Machine-learning estimates, not calculations

HfO$_2$ in Pca2$_1$, Li$_{i}$-Nb$_{Hf}$; ML-HSE06; binding energy (positive if they attract) (Nb_Hf(-1) + Li_i(+1) → Nb_Hf–Li_i(0)) 0.5 eV
HfZrO$_4$ in Pc, Sc$_{Hf}$-Hf$_{Zr}$, long-range-ordered alloy; ML-predicted HSE06 (remark: shallow levels aren't counted); transition level above valence band (-1/-2) 5.49 eV